- BaSr₂Li₂AgAs₃ in P3, As vacancy: ML-DFT-HSE06 (remark: further charges may be stable) (+1/0) charge transition level above the VBM 1.1 eV
- Ga₂Te₅ in I4/m, substitutional F impurity at the Te site: ML-r²SCAN+rVV10 with HSE06 band edges (remark: further charges may be stable) (+1/0) charge transition level above the VBM 0.9 eV